Estimates for ideal, clean interfaces

At the estimated r²SCAN+rVV10 level, SrIn2O4(101) with a CoSi2(111) overlayer (remark: this method failed a lab check: work of separation) shows a work of interfacial separation of 1.62 J/m2. According to estimated r²SCAN+rVV10, hexagonal C(0001) with a NbSi2(0001) overlayer has a work of interfacial separation of 0.39 J/m2.